Estimates, from a fitted model

# ML-estimated bulk modulus [GPa]; ML-estimated room-temperature thermal conductivity [W/(m K)]
CdSr$_{2}$Ge$_{2}$O$_{7}$: 90, 2.09
Zn$_{3}$Ba$_{3}$Sb$_{3}$CF$_{4}$: 50, 1.30
Ag$_{3}$NiTe$_{2}$: 65, 0.87
Li$_{3}$Al$_{0.95}$Ga$_{0.05}$H$_{6}$: 32, 4.20
ZnNi2S4: 90, 3.71
Ni$_{2}$Ca$_{2}$Ge$_{3}$O$_{10}$: 120, 4.16
Ti3AlSN: 160, 5.3
Sm$_{4}$Te$_{5}$O: 53, 1.17
BiGa$_{3}$O$_{6}$: 110, 2.99
Co$_{12}$N$_{5}$: 220, 3.79
Ga$_{2}$BeO$_{4}$ (Pnma, #62): 210, 12.0
VCr2: 220, 41.0
Mg$_{0.69}$Fe$_{0.31}$S: 68, 2.24
Pr2Mo2O7: 150, 3.08
Zr$_{0.92}$Ti$_{0.08}$N$_{0.935}$: 240, 53
Rb3InGa3Ag3S9: 31, 0.58